crystal & space group & case & theory & defect formation energy E_form of a closely spaced antisite pair [eV] \\
\hline
cubic Co2FeIn & #225 & paired Co-on-Fe and Fe-on-Co antisites, charge: 0 & ML-r²SCAN & 0.26 \\
cubic Ta3Al2N & #213 & paired Al-on-Ta and Ta-on-Al antisites, charge: 0 & ML-r²SCAN & 2.45 \\
Tm2Co2In & P4/mbm & Co and In on each other's sites, charge: 0 & ML-r²SCAN & 1.34 \\
tetragonal Os2Sn3 & #116 & paired Sn-on-Os and Os-on-Sn antisites, charge: 0 & ML-r²SCAN & 3.37 \\
hexagonal Zr2PSe2 & #186 & paired Zr-on-P and P-on-Zr antisites, charge: 0 & ML-r²SCAN & 5.19 \\
Ca2Nb2O7 & P-3 & Ca and Nb on each other's sites, charge: 0 & ML-r²SCAN & 3.08 \\
tetragonal Pd8Si & #139 & paired Si-on-Pd and Pd-on-Si antisites, charge: 0 & ML-r²SCAN & 1.30 \\
monoclinic Ni2V2O7 & #14 & paired Ni-on-V and V-on-Ni antisites, charge: 0 & ML-r2SCAN+U & 2.88 \\